Formula, Symmetry, Method, Reflectance at 633 nm [%]
La6PdCu, I4/mmm, ML-r2SCAN meta-GGA, 65.9
BiHf4SP2, P-6m2, ML-r2SCAN meta-GGA, 50.5
Ga4ZnTh, Cmcm, ML-r2SCAN meta-GGA, 69.2
Zn3Ru3SiP2, P-62m, ML-r2SCAN meta-GGA, 46.8
MgYGeSi, I4_1/amd, ML-r2SCAN meta-GGA, 51.8
Pb6Cr2ON, Fm-3m, ML-r2SCAN+rVV10, 56.9
Ca6SrPr5, Cmmm, ML-r2SCAN meta-GGA, 63.1
Rh2Zr6Sc3, Pnma, ML-r2SCAN meta-GGA, 58.1
PtCu2Zn4MgCa2, Pmmm, ML-r2SCAN meta-GGA, 77.1
Fe3Sc5Mg16Hf, P-3m1, ML-r2SCAN meta-GGA, 63.8
GaZrRu2, P3m1, ML-r2SCAN meta-GGA, 50.9
Cu6V, Fm-3m, ML-r2SCAN meta-GGA, 63.8
Ir3CoGa11Y11, Pbcm, ML-r2SCAN meta-GGA, 52.3
ScPrGe, I4/mmm, ML-r2SCAN meta-GGA, 48.5
TiPt4As2Ga, P4/mmm, ML-r2SCAN meta-GGA, 57.5
PtRuNiZn, Pmmm, ML-r2SCAN meta-GGA, 69.5
InPt2Fe, Cmmm, ML-r2SCAN meta-GGA, 57.1
Cu2NiMg, P4/mmm, ML-r2SCAN meta-GGA, 63.8
Ag3Hf2, P4/nmm, ML-r2SCAN meta-GGA, 53.6
Co8MnCa6Ge3, P2_1/c, ML-r2SCAN meta-GGA, 51.1
Y4SiCBi, Immm, ML-r2SCAN meta-GGA, 40.8
Ba2Mg5P3N2, I4/mmm, ML-r2SCAN meta-GGA, 15.9
GaSb5, P3m1, ML-r2SCAN+rVV10, 75.4
Pd2Ni4FeTl2Ti6, C2/m, ML-r2SCAN meta-GGA, 53.0